Estimates for ideal, clean interfaces

With estimated r2SCAN+rVV10, we obtain for cubic HfIr3(100) on a cubic calcium(100) substrate a separation work of 3.34 J m⁻².
Calculations on hexagonal samarium(0001) on an orthorhombic dicobalt silicide (001) substrate with estimated r2SCAN+rVV10 yield a separation work of 3.68 J m⁻².
Calculations on cubic Ir3Ge7(100) on a cubic potassium hydride (100) substrate with estimated r2SCAN+rVV10 (remark: this method failed a lab check: work of separation) yield a separation work of 0.97 J m⁻².
With estimated r2SCAN+rVV10, we obtain for P4/mmm Sr2Nb5O9(001) on Cmcm TiSi2(010) a separation work of 1.92 J m⁻².
Calculations on cubic silver(111) on a tetragonal lead chlorofluoride (001) substrate with estimated r2SCAN+rVV10 (remark: this method failed a lab check: work of separation) yield a separation work of 0.41 J m⁻².
Calculations on orthorhombic titanium digermanide (010) on a hexagonal cadmium(0001) substrate with estimated r2SCAN+rVV10 yield a separation work of 1.37 J m⁻².
Calculations on tetragonal tetrapalladium sulfide (100) on a hexagonal molybdenum monocarbide (11-20) substrate with estimated r2SCAN+rVV10 yield a separation work of 4.4 J m⁻².
With estimated r2SCAN+rVV10, we obtain for tetragonal CuAu(110) on a hexagonal Nb5N6(10-12) substrate a separation work of 2.07 J m⁻².
With estimated r2SCAN+rVV10, we obtain for Pm-3m Sc3InN(110) on Fddd Sc2S3(001) (remark: this method failed a lab check: work of separation) a separation work of 1.6 J m⁻².
Calculations on trigonal silicon ditelluride (01-11) on a tetragonal Hf5Te4(110) substrate with estimated r2SCAN+rVV10 yield a separation work of 1.29 J m⁻².
Calculations on tetragonal magnesium silicon arsenide (001) on a tetragonal Cu2ZnSiTe4(001) substrate with estimated r2SCAN+rVV10 yield a separation work of 0.82 J m⁻².
Calculations on tungsten(100) [Im-3m] on an orthorhombic calcium hydride (100) substrate with estimated r2SCAN+rVV10 (remark: this method failed a lab check: work of separation) yield a separation work of 2.41 J m⁻².
Calculations on hexagonal Pt2Si3(0001) on a rhombohedral Bi4Se3(0001) substrate with estimated r2SCAN+rVV10 yield a separation work of 1.05 J m⁻².
Calculations on orthorhombic iron monoboride (110) on a cubic cesium hexachloroplumbate(IV) (110) substrate with estimated r2SCAN+rVV10 (remark: this method failed a lab check: work of separation) yield a separation work of 0.9 J m⁻².
With estimated r2SCAN+rVV10, we obtain for Pm-3m LuPd(110) on P42/mnm ZnF2(110) (remark: this method failed a lab check: work of separation) a separation work of 1.73 J m⁻².
With estimated r2SCAN+rVV10, we obtain for tetragonal zirconium silicate (100) on a cubic sodium oxide (111) substrate a separation work of 0.5 J m⁻².
With estimated r2SCAN+rVV10, we obtain for P-3m1 Ta2C(10-10) on Fm-3m Pb(100) a separation work of 2.51 J m⁻².
Calculations on trigonal BaMg2P2(0001) on an orthorhombic Rb2Se3(110) substrate with estimated r2SCAN+rVV10 yield a separation work of 0.38 J m⁻².
With estimated r2SCAN+rVV10, we obtain for cubic YAg(110) on a hexagonal Ti3Se4(10-10) substrate a separation work of 1.96 J m⁻².
Calculations on P-3m1 CaZn2P2(0001) on Cmc21 Cs2Se3(110) with estimated r2SCAN+rVV10 yield a separation work of 0.43 J m⁻².
With estimated r2SCAN+rVV10, we obtain for a zinc(0001) coating on scandium phosphate (100) (remark: this method failed a lab check: a work of adhesion's change between two substrates) an ideal work of separation (W_sep) of 0.46 J m⁻².
Calculations on tetragonal diplatinum silicide (112) on a hexagonal AlTi4N3(0001) substrate with estimated r2SCAN+rVV10 yield a separation work of 4.75 J m⁻².
With estimated r2SCAN+rVV10, we obtain for rhombohedral Ba3As2O8(0001) on an orthorhombic lanthanum indate (110) substrate a separation work of 1.16 J m⁻².
With estimated r2SCAN+rVV10, we obtain for rhombohedral RbTmO2(0001) on a rhombohedral RbTmS2(0001) substrate a separation work of 0.58 J m⁻².